Surrogate-model predictions

| compound | symmetry | system | theory | remark | result |
|---|---|---|---|---|---|
| 2H-MoS2 | P63/mmc, no. 194 | lithium-selenium pair (Li_Mo–Se_S) | estimated HSE06 | shallow levels aren't counted | transition level ε(2−/−) measured down from the CBM 0.66 eV |
| wurtzite AlN | - | carbon-chlorine pair (C_N–Cl_i) | estimated HSE06 | shallow levels aren't counted | donor ionization energy (0/+) 4.42 eV |
| InGaZnO4 | P2/m | As on O's site next to interstitial O, an ordered alloy | surrogate HSE06 | shallow levels aren't counted | transition level ε(3+/5+) measured down from the CBM 2.53 eV |
| rutile SnO2 | P42/mnm, no. 136 | hafnium-phosphorus pair (Hf_Sn–P_Sn) | ML-predicted HSE06 | shallow levels aren't counted | transition level ε(+/2+) measured down from the CBM 2.66 eV |
| monoclinic ZrO2 | P21/c, no. 14 | arsenic-lithium pair (As_O–Li_i) | ML-estimated HSE06 | shallow levels aren't counted | transition level ε(2+/4+) measured down from the CBM 3.18 eV |
| Si2N2O | Cmc21, no. 36 | niobium-nickel pair (Nb_Si–Ni_i) | estimated HSE06 | shallow levels aren't counted | transition level ε(+/2+) measured down from the CBM 5.24 eV |
| HfO2 | Pca21, no. 29 | carbon-selenium pair (C_O–Se_O) | surrogate HSE06 | shallow levels aren't counted | transition level ε(2−/0) measured down from the CBM 2.4 eV |
| wurtzite GaN | - | copper-gallium pair (Cu_i–Ga_i) | ML-HSE06 | shallow levels aren't counted | transition level ε(2+/4+) measured down from the CBM 2.01 eV |
| rutile GeO2 | P42/mnm, no. 136 | zinc-vacancy pair (Zn_Ge–Vac_Ge) | estimated HSE06 | shallow levels aren't counted | transition level ε(6−/5−) measured down from the CBM 0.84 eV |
| zinc-blende InP | - | arsenic-phosphorus pair (As_In–P_In) | ML-HSE06 | shallow levels aren't counted | donor ionization energy (0/+) 0.25 eV |
| hexagonal La2O3 | - | germanium-iron pair (Ge_La–Fe_i) | surrogate HSE06 | shallow levels aren't counted | transition level ε(4+/5+) measured down from the CBM 4.45 eV |